| Crystal | Space group | Case | Theory | Remark | Result |
|---|---|---|---|---|---|
| ZnGeP2 | I-42d | interstitial B, in the growth that favours it most | ML-r²SCAN with HSE06 band edges | further charges may be stable | formation energy with Fermi level in mid gap 4.04 eV |
| AgF6NiRh | P-31c | - | ML-r²SCAN | without LO-TO splitting | highest zone-center phonon frequency 529 cm-1 |